Estimates for ideal, clean interfaces

the WB(110)–Na(110) interface was studied in ML-estimated r²SCAN+rVV10 (remark: this method has passed no lab check, and failed one on pairs that react), where its work of separation equals 1.49 J/m².
Pnma Ru4Si3(001) on Pnma SrCaGe(001) was studied in ML-estimated r²SCAN+rVV10 (remark: this method failed a lab check: work of separation), where its work of separation equals 2.05 J/m².
Within ML-estimated r²SCAN+rVV10, a rhombohedral Pt2Te3(0001)/β-Ta2N(0001) stack is found to have a work of separation of 2.22 J/m².
Within ML-estimated r²SCAN+rVV10, a tetragonal Zr3Te(110)/hexagonal Hf5Ge3(10-10) stack is found to have a work of separation of 3.76 J/m².
Within ML-estimated r²SCAN+rVV10, a hexagonal Mg(0001)/monoclinic La2Si2O7(011) stack (remark: this method failed a lab check: work of separation) is found to have a work of separation of 0.86 J/m².
a cubic ZrOS(100)/tetragonal ZnGa2Se4(001) stack was studied in ML-estimated r²SCAN+rVV10, where its work of separation equals 2.02 J/m².
Within ML-estimated r²SCAN+rVV10, a fcc Cu(100)/tetragonal Co2B(110) stack is found to have a work of separation of 3.74 J/m².
Within ML-estimated r²SCAN+rVV10, a MAX-phase Ti2GaN(0001)/monoclinic Cu2SiSe3(010) stack (remark: this method failed a lab check: work of separation) is found to have a work of separation of 3.41 J/m².
a monoclinic La2Si2O7(001)/zircon-type TaBO4(110) stack was studied in ML-estimated r²SCAN+rVV10, where its work of separation equals 1.46 J/m².
an orthorhombic AuSn4(010)/cubic LaSb(100) stack was studied in ML-estimated r²SCAN+rVV10, where its work of separation equals 0.97 J/m².
Within ML-estimated r²SCAN+rVV10, an orthorhombic Cu3Sn(001)/hexagonal Cd(10-10) stack is found to have a work of separation of 1.51 J/m².
Within ML-estimated r²SCAN+rVV10, a cubic NdB6(111)/tetragonal BaNb4O6(001) stack is found to have a work of separation of 1.15 J/m².
Within ML-estimated r²SCAN+rVV10, a rhombohedral Ti5Al2C3(0001)/zircon-type GdVO4(110) stack (remark: this method failed a lab check: work of separation) is found to have a work of separation of 2.83 J/m².
Within ML-estimated r²SCAN+rVV10, a hexagonal TaB2(0001)/bcc Na(110) stack is found to have a work of separation of 1.76 J/m².
a hexagonal Zr3Al3C5(0001)/MAX-phase Ti2AlN(0001) stack was studied in ML-estimated r²SCAN+rVV10, where its work of separation equals 3.84 J/m².
Within ML-estimated r²SCAN+rVV10, a hexagonal Tm(0001)/hexagonal BaAgP(0001) stack (remark: this method failed a lab check: work of separation) is found to have a work of separation of 1.26 J/m².
Within ML-estimated r²SCAN+rVV10, I4/m Ta4N5(001) on Ibam Ba2ZnAs2(010) (remark: this method failed a lab check: work of separation) is found to have a work of separation of 1.37 J/m².
an orthorhombic FeB(110)/trigonal Nd2O2Se(0001) stack was studied in ML-estimated r²SCAN+rVV10 (remark: this method failed a lab check: work of separation), where its work of separation equals 1.33 J/m².
Within ML-estimated r²SCAN+rVV10, Fm-3m MgO(100) on F-43m YNiSb(110) is found to have a work of separation of 0.68 J/m².
Within ML-estimated r²SCAN+rVV10, P6/mmm AlB2(10-12) on I4/mcm KN3(001) (remark: this method failed a lab check: work of separation) is found to have a work of separation of 1.14 J/m².
Within ML-estimated r²SCAN+rVV10, a tetragonal TiAl3(001)/bcc Ta(110) stack is found to have a work of separation of 4.67 J/m².
Within ML-estimated r²SCAN+rVV10, a cubic LaPd3(111)/cubic TbHg(111) stack is found to have a work of separation of 2.42 J/m².
Within ML-estimated r²SCAN+rVV10, a hexagonal HfB2(10-11)/orthorhombic ThSe2(100) stack (remark: this method failed a lab check: work of separation) is found to have a work of separation of 1.14 J/m².
Within ML-estimated r²SCAN+rVV10, a bcc Mo(110)/tetragonal NbTe4(111) stack is found to have a work of separation of 2.55 J/m².